Surrogate-model predictions

At the ML-predicted r2SCAN+rVV10 level, F-43m GaN(110) on Fm-3m PbTe(110) shows an ideal work of separation (W_sep) of 1 J/m^2.
According to ML-predicted r2SCAN+rVV10, the BiOBr(001) (P4/nmm)/SnF4(001) (I4/mmm) interface has an ideal work of separation (W_sep) of 0.2 J/m^2.